compound & space group & case & theory & remark & result \\
\hline
Y2C on InP(001) & - & - & ML-r2SCAN with HSE06 band edges & this method failed a lab check & n-type barrier height -0.03 eV \\
Ca2HgCdS4 & I-42m & - & ML-HSE06 & - & ion-clamped dielectric constant 4.53 \\
Sc(0001) deposited on TiO$_2$(001) (anatase structure) & - & - & ML-r2SCAN+rVV10 & this method failed a lab check & separation work 3.31 J/m2 \\
Ga$_4$Se$_3$ & Pnnm, no. 58 & - & ML-r2SCAN+rVV10 & without LO-TO splitting & highest optical phonon frequency at Γ 282 cm-1 \\
a-Zn$_{0.62}$In$_{0.2}$Sn$_{0.11}$Ga$_{0.07}$O$_x$ & - & - & ML-r2SCAN+rVV10 & a learned potential made the glass & E 103 GPa \\
Hf$_8$Mg$_3$Sc$_2$SnTe$_6$Zn$_3$ & I4/mmm, no. 139 & - & ML-PBEsol & - & shear modulus μ 39.6 GPa \\
Cs4PoS & P4/mmm & - & ML-HSE06 & - & estimated bandgap 2.25 eV \\
Ba3GeF10 & Cmcm & - & ML-r2SCAN & - & static dielectric constant ε$_0$ 10.2 \\
amorphous La35Al35N22Zr8 oxide & - & - & ML-r2SCAN+rVV10 & a learned potential made the glass & energy of formation -3.19 eV per atom \\
Ca2NiPtO6 & P21/c & - & ML-r2SCAN & - & shear modulus μ 58 GPa \\
Al0.8125Ga0.1875Sb/GaSb on GaAs0.0625Sb0.9375(001) & - & - & ML-HSE06 + spin-orbit coupling & this method failed a lab check & barrier height for holes going from Al$_{0.8125}$Ga$_{0.1875}$Sb to GaSb -0.35 eV \\
Nb2InCoBiIr & P-1 & - & ML-r2SCAN & - & hole effective mass 1.28 m0 \\
Cu3N on amorphous Al2O3 with 7 O/nm² between them & - & - & ML-r2SCAN & a learned potential made the glass; this method failed a lab check & effective metal work function 5.71 eV \\
GaInIr$_2$Ti$_2$ & Pm, no. 6 & $\mathrm{Se_{In}}$ & ML-r2SCAN with HSE06 band edges & further charges may be stable & (+1/0) CTL above the VBM 1.25 eV \\
N$_3$ScZr$_2$ & Pnnm, no. 58 & - & ML-r2SCAN & - & average linear thermal expansivity at room temperature 6.6 ppm/K \\
amorphous Ta–Al alloy (56 at.% Ta and 44 at.% Al, 2.994 g/cc) & - & - & ML-r2SCAN & a learned potential made the glass & static dielectric constant ε$_0$ 17.4 \\
β-Al$_{1.5}$In$_{0.25}$Ga$_{0.25}$O$_3$/β-Al$_{0.5}$In$_{0.25}$Ga$_{1.25}$O$_3$ interface, pseudomorphic on β-Al$_{0.5}$Ga$_{1.5}$O$_3$($\bar{2}$01) & - & - & an ML model of a dielectric-dependent hybrid + spin-orbit coupling & this method failed a lab check & barrier height for holes going from β-Al$_{1.5}$In$_{0.25}$Ga$_{0.25}$O$_3$ to β-Al$_{0.5}$In$_{0.25}$Ga$_{1.25}$O$_3$ -0.34 eV \\
Ba$_x$Ca$_{1-x}$HfO$_3$ (x = 0.5)/La$_x$Bi$_{1-x}$InO$_3$ (x = 0.5) interface, pseudomorphic on PbZr$_{0.5}$Hf$_{0.5}$O$_3$(001) & - & - & an ML model of a dielectric-dependent hybrid + spin-orbit coupling & this method failed a lab check & barrier height for electrons going from Ba$_{0.5}$Ca$_{0.5}$HfO$_3$ to La$_{0.5}$Bi$_{0.5}$InO$_3$ -0.89 eV \\
trigonal Si$_3$N$_4$(10$\bar{1}$0) contacted by body-centered tetragonal In(101) & - & - & ML-r2SCAN+rVV10 with HSE06 band edges & this method failed a lab check & n-type barrier height 4.07 eV \\
monolayer PbI2 on Mg(0001) & - & - & ML-r2SCAN+rVV10 with HSE06 band edges & this method failed a lab check & n-type barrier height -0.28 eV \\
Ba2Pt2Ag & Immm & - & ML-r2SCAN & - & Drude plasma energy ħΩ_p 3.57 eV \\
C$_{30}$H$_{22}$F$_{10}$N$_2$O$_4$ & P$\bar{1}$, no. 2 & - & ML-r2SCAN+rVV10 & - & bulk modulus B$_0$ 13.9 GPa \\
Ca$_2$SSe & P3m1, no. 156 & - & ML-r2SCAN+rVV10 & - & estimated bandgap 2.81 eV \\
SSb$_3$Se$_2$ (10$\bar{1}$0) & P$\bar{3}$m1, no. 164 & - & ML-r2SCAN & - & vacuum work function 4.52 eV \\